formula & space group & system & theory & remark & result \\
\hline
body-centered cubic Mo(100) on an orthorhombic MgB7(011) substrate & - & - & ML-r2SCAN+rVV10 with HSE06 band edges & this method failed a lab check & electron Schottky barrier 0.97 eV \\
Cs3HPo & Pm-3m & - & ML-r2SCAN+rVV10 & - & hole mass 1.09 mₑ \\
AlCaF6In & P312 & - & ML-HSE06 & - & ion-clamped dielectric constant 2.27 \\
Sc0.8Ga0.2O1.5 on a Si substrate & - & - & ML-r2SCAN with hybrid band edges & a learned potential made the glass; this method failed a lab check & conduction band offset (Sc0.8Ga0.2O1.5 minus Si) 1.40 eV \\
I3RbSr & Pm-3m & - & ML-HSE06 & - & predicted electronic band gap 4.49 eV \\
two-layer Sr(OH)2 & - & - & ML-r2SCAN+rVV10 & this method failed a lab check & ideal work of separation 0.477 J/m^2 \\
F6La2Zn & P1 & temp. 300 K & ML-r2SCAN+U & - & κL (isotopically pure) 1.76 W/m-K \\
As2BaO8Zn2 & P1 & - & ML-r²SCAN & - & isotopically pure average lattice thermal conductivity at 300 K (r2SCAN, BTE) 1.18 W/m-K \\
Al8Co2NpSi2 & Cmcm & - & ML-r²SCAN & - & shear modulus 79 GPa \\
cubic MgAu(111) on a hexagonal Na3Sb(10-11) substrate & - & - & ML-r2SCAN+rVV10 with HSE06 band edges & this method failed a lab check & electron Schottky barrier 0.02 eV \\
amorphous Mo87B13 at 3.365 g/cm³ & - & - & ML-r2SCAN+rVV10 & a learned potential made the glass & E 394 GPa \\
As5Cs5Eu3Sr2Te15 & P2_1/c & - & ML-r2SCAN+rVV10 & - & shear modulus 10.7 GPa \\
orthorhombic Bi2SiO5(110) deposited on 3R-CuCrO2(1-102) & - & - & ML-r2SCAN+rVV10 with HSE06 band edges & - & barrier height for holes going from Bi2SiO5 to CuCrO2 -1.58 eV \\
non-crystalline iron-silicon-boron (82 at.% Fe, 5 at.% Si and 13 at.% B) & - & - & ML-r²SCAN & a learned potential made the glass; the modulus is about 15% above a fully relaxed glass's & E 162 GPa \\
INpTe & Pmmn & - & ML-r2SCAN+rVV10 & - & predicted electronic band gap 0.99 eV \\
ZnZr3 & Pm-3m & - & ML-r²SCAN & - & electrical resistivity at 300 K 44.7 μΩ-cm \\